Surrogate-model predictions

Crystal & Space group & System & Method & Result \\
\hline
wurtzite AlN & P63mc & Si on Al's site next to Zn on Al's site & ML-estimated hybrid DFT (HSE06) & E$_b$ (positive if bound) for (Si$_\text{Al}$-Zn$_\text{Al}$)$^{+1}$ from Si$_\text{Al}^{+1}$ + Zn$_\text{Al}^{0}$ 0.16 eV \\
tungstenite (tungsten disulfide) & P6$_3$/mmc & oxygen-silicon pair (O$_\text{S}$–Si$_\text{W}$) & ML-predicted hybrid DFT (HSE06) & E$_b$ (positive if bound) for neutral defects 0.2 eV \\
gallium nitride (GaN) & - & tin-chlorine pair (Sn$_\text{Ga}$–Cl$_\text{i}$) & ML-estimated hybrid DFT (HSE06) & E$_b$ (positive if bound) for (Sn$_\text{Ga}$-Cl$_\text{i}$)$^{0}$ from Sn$_\text{Ga}^{+1}$ + Cl$_\text{i}^{-1}$ 0.6 eV \\
CuAu-I ordered InGaAs$_2$ & P$\bar{4}$m2 & scandium-nickel pair (Sc$_\text{In}$–Ni$_\text{i}$), atomically ordered alloy & ML-predicted hybrid DFT (HSE06) & E$_b$ (positive if bound) for neutral defects 0.16 eV \\
ferroelectric orthorhombic hafnium oxide & - & silicon-tungsten pair (Si$_\text{Hf}$–W$_\text{Hf}$) & surrogate hybrid DFT (HSE06) & E$_b$ (positive if bound) for (Si$_\text{Hf}$-W$_\text{Hf}$)$^{0}$ from Si$_\text{Hf}^{0}$ + W$_\text{Hf}^{0}$ 0.14 eV \\
cubic boron arsenide & F$\bar{4}$3m & fluorine-beryllium pair (F$_\text{As}$–Be$_\text{i}$) & ML-hybrid DFT (HSE06) & E$_b$ (positive if bound) for (F$_\text{As}$-Be$_\text{i}$)$^{0}$ from F$_\text{As}^{0}$ + Be$_\text{i}^{0}$ 1.33 eV \\
IGZO (InGaZnO$_4$) & P2/m & silver-iron pair (Ag$_\text{In}$–Fe$_\text{In}$), atomically ordered alloy & estimated hybrid DFT (HSE06) & E$_b$ (positive if bound) for (Ag$_\text{In}$-Fe$_\text{In}$)$^{0}$ from Ag$_\text{In}^{0}$ + Fe$_\text{In}^{0}$ 0.36 eV \\
zinc selenide (ZnSe) & - & beryllium-hafnium pair (Be$_\text{Zn}$–Hf$_\text{Zn}$) & ML-hybrid DFT (HSE06) & E$_b$ (positive if bound) for n-type limit, E$_F$ = E$_c$ 0.17 eV \\